Crystal & Space group & Theory & Energy of formation [eV/atom] \\
\hline
SrPtAl9 & P63/mmc & ML-DFT-r2SCAN & -0.37 \\
trigonal WONAg & P3m1, #156 & ML-r²SCAN+rVV10 & -0.82 \\
Y2Mg15Al2 & C2/m & ML-r²SCAN+rVV10 & -0.07 \\
monoclinic Ba2ZrVO6 & P21/c, #14 & ML-r²SCAN+U & -3.29 \\
ZrPdCuIn & F-43m & ML-DFT-r2SCAN & -0.52 \\
rhombohedral Ba3Pt7Ge2 & R-3m, #166 & ML-DFT-r2SCAN & -0.81 \\
triclinic Mn16CdZn7Ga16 & P1, #1 & ML-HSEsol & -0.14 \\
hexagonal Mg4PC2S & P-6m2, #187 & ML-DFT-r2SCAN & -0.48 \\